Machine-learning estimates, not calculations

| Formula | Functional | Remark | Result |
|---|---|---|---|
| Pd2Ge(10-10) on Ta2Te3(20-1) | ML-estimated r2SCAN+rVV10 | - | work of separation (WoS) 1.14 J/m^2 |
| cadmium(0001) on rhodium monotelluride (10-10) | ML-estimated r2SCAN+rVV10 | - | work of separation (WoS) 1.01 J/m^2 |
| lithium(110) coating on zirconia(001) (baddeleyite type) | ML-estimated r2SCAN+rVV10 | this method failed a lab check: a work of adhesion's change between two substrates | interfacial cleavage energy 1.47 J/m^2 |
| bismuth(01-15) on YCuS2(001) | ML-estimated r2SCAN+rVV10 | this method failed a lab check: work of separation | work of separation (WoS) 0.37 J/m^2 |
| titanium monoboride (001) on zinc chromite (100) | ML-estimated r2SCAN+rVV10 | this method failed a lab check: work of separation | work of separation (WoS) 4.8 J/m^2 |
| Pnma PdGe(101) on Pnma Cr3C(010) | ML-estimated r2SCAN+rVV10 | - | work of separation (WoS) 4.19 J/m^2 |
| La2BiO2(103) on beryllium carbide (111) | ML-estimated r2SCAN+rVV10 | this method failed a lab check: work of separation | work of separation (WoS) 0.92 J/m^2 |
| P3121 IrGe4(0001) on P63/mmc Zn(10-10) | ML-estimated r2SCAN+rVV10 | - | work of separation (WoS) 1.89 J/m^2 |
| molybdenum(110) coating on B-terminated aluminium diboride-type niobium diboride (0001) | ML-estimated r2SCAN+rVV10 | this method has passed no lab check, and failed one on pairs that react | interfacial cleavage energy 5.09 J/m^2 |
| molybdenum digermanide (101) on titanium dioxide (101) [I4_1/amd] | ML-estimated r2SCAN+rVV10 | this method failed a lab check: work of separation | work of separation (WoS) 0.93 J/m^2 |
| hafnium dodecaboride (110) on TiRu(110) | ML-estimated r2SCAN+rVV10 | - | work of separation (WoS) 5.27 J/m^2 |
| Fd-3m Ge(110) on Pnma SrTa2O6(100) | ML-estimated r2SCAN+rVV10 | - | work of separation (WoS) 0.99 J/m^2 |
| Fd-3m TiW(100) [bcc (100)] on F-43m YNiBi(100) | ML-estimated r2SCAN+rVV10 | this method failed a lab check: work of separation | work of separation (WoS) 2.84 J/m^2 |
| hafnium tritelluride (001) on LuMg(100) | ML-estimated r2SCAN+rVV10 | - | work of separation (WoS) 2.55 J/m^2 |
| I41md NbP(001) on Fd-3m PrMg2(111) | ML-estimated r2SCAN+rVV10 | - | work of separation (WoS) 2.96 J/m^2 |
| LaCd(110) on copper indium telluride (110) | ML-estimated r2SCAN+rVV10 | this method failed a lab check: work of separation | work of separation (WoS) 1.46 J/m^2 |
| ZnPdF6(0001) on In6WO12(0001) | ML-estimated r2SCAN+rVV10 | - | work of separation (WoS) 0.64 J/m^2 |
| Pt2B(0001) on ScRh3(110) | ML-estimated r2SCAN+rVV10 | - | work of separation (WoS) 3.69 J/m^2 |
| CuZn(110) coating on C40-type vanadium disilicide (0001) | ML-estimated r2SCAN+rVV10 | this method has passed no lab check, and failed one on pairs that react | interfacial cleavage energy 2.83 J/m^2 |
| Fe3Al2Si4(010) on SrMg(110) | ML-estimated r2SCAN+rVV10 | - | work of separation (WoS) 2.17 J/m^2 |
| TaNi2(001) on hafnium dihydride (101) | ML-estimated r2SCAN+rVV10 | - | work of separation (WoS) 3.33 J/m^2 |
| Pt6Si5(001) on platinum(111) | ML-estimated r2SCAN+rVV10 | - | work of separation (WoS) 4.59 J/m^2 |
| TbZn(110) on aluminum niobate (001) | ML-estimated r2SCAN+rVV10 | this method failed a lab check: work of separation | work of separation (WoS) 1.34 J/m^2 |
| I4/mmm Hf3Te2(001) on P-6m2 NbN(10-10) | ML-estimated r2SCAN+rVV10 | - | work of separation (WoS) 0.5 J/m^2 |
| Co2MnAl(111) on silicon(111) | ML-estimated r2SCAN+rVV10 | this method failed a lab check: work of separation | work of separation (WoS) 4.75 J/m^2 |
| copper germanium selenide (010) on gadolinium scandate (100) | ML-estimated r2SCAN+rVV10 | - | work of separation (WoS) 1.14 J/m^2 |
| P63/mmc Ti(10-11) on Pmmn RuB2(001) | ML-estimated r2SCAN+rVV10 | - | work of separation (WoS) 5.62 J/m^2 |
| calcium(110) on ruthenium(10-10) | ML-estimated r2SCAN+rVV10 | - | work of separation (WoS) 2.83 J/m^2 |
| iron monoboride (001) on SrAg5(11-21) | ML-estimated r2SCAN+rVV10 | - | work of separation (WoS) 2.08 J/m^2 |
| Pt2B(0001) on titanium(III) oxide (0001) | ML-estimated r2SCAN+rVV10 | - | work of separation (WoS) 2.81 J/m^2 |
| Cu3Au(110) on Rb2CaH4(001) | ML-estimated r2SCAN+rVV10 | this method failed a lab check: work of separation | work of separation (WoS) 0.88 J/m^2 |
| YZn(111) on TiW(111) [bcc (111)] | ML-estimated r2SCAN+rVV10 | - | work of separation (WoS) 3.43 J/m^2 |